Surrogate-model predictions

surrogate DFT-HSE06 predicts that the Ni–Lu complex (Ni_i–Lu_Hf) in ferroelectric orthorhombic hafnium oxide has a binding energy (positive if bound) for Lu_Hf^{-} + Ni_i^{2+} -> (Lu_Hf–Ni_i)^{+} of 0.53 eV.
estimated DFT-HSE06 predicts that the Ni–Li complex (Ni_Ga–Li_Ga) in beta-gallium oxide (space group C2/m) has a binding energy (positive if bound) for Li_Ga^{-} + Ni_Ga^{-} -> (Li_Ga–Ni_Ga)^{2-} of 0.14 eV.
surrogate DFT-HSE06 predicts that the Si–Pt complex (Si_C–Pt_C) in 4H-silicon carbide has a binding energy (positive if bound) for Pt_C^{0} + Si_C^{0} -> (Pt_C–Si_C)^{0} of 0.4 eV.
estimated DFT-HSE06 gives the K–Cd complex (K_i–Cd_Ga) in wurtzite gallium nitride a binding energy (positive if bound) for neutral defects of 3.37 eV.